Estimates for ideal, clean interfaces

Im-3m Mo(110) on Pnma CaTiO3(100)
functional: ML-predicted r2SCAN+rVV10
remark: this method failed a lab check: work of separation
separation work: 2.23 J/m2

C-terminated Ti3AlC (001)–Sr (111) interface
functional: ML-predicted r2SCAN+rVV10
remark: this method has passed no lab check, and failed one on pairs that react
ideal work of separation (W_sep): 1.44 J/m2

Pm-3m SrHg(110) on P-3m1 Ta2C(01-11)
functional: ML-predicted r2SCAN+rVV10
separation work: 2.12 J/m2

P-4m2 CdZnTe2 (112) [zincblende (110)] on a F-43m AlSb (100) substrate
functional: ML-predicted r2SCAN+rVV10
separation work: 0.81 J/m2

Pnnm CuSe2 (010) on a Pbcm TlF (100) substrate
functional: ML-predicted r2SCAN+rVV10
remark: this method failed a lab check: work of separation
separation work: 0.27 J/m2

Fm-3m LaMg3 (100) on a R-3m Bi4Se3 (0001) substrate
functional: ML-predicted r2SCAN+rVV10
separation work: 2.43 J/m2

P-42_1c Pd4Se (110) on a P-6m2 MoC (11-20) substrate
functional: ML-predicted r2SCAN+rVV10
separation work: 3.9 J/m2

I4/mcm Zr2Si(101) on Pnnm CaBr2(010)
functional: ML-predicted r2SCAN+rVV10
remark: this method failed a lab check: work of separation
separation work: 0.85 J/m2

Fm-3m LaH2(110) on I41/a SrWO4(001)
functional: ML-predicted r2SCAN+rVV10
remark: this method failed a lab check: work of separation
separation work: 0.96 J/m2

I4_1/amd Sn (101) on an I4/mcm CsN3 (110) substrate
functional: ML-predicted r2SCAN+rVV10
remark: this method failed a lab check: work of separation
separation work: 0.12 J/m2

Fm-3m ThSe (100) on a Pm-3m CsHgF3 (100) substrate
functional: ML-predicted r2SCAN+rVV10
remark: this method failed a lab check: work of separation
separation work: 4.17 J/m2

C2/m Zn2V2O7(110) on I4/mmm Bi2O2Se(101)
functional: ML-predicted r2SCAN+rVV10
separation work: 0.44 J/m2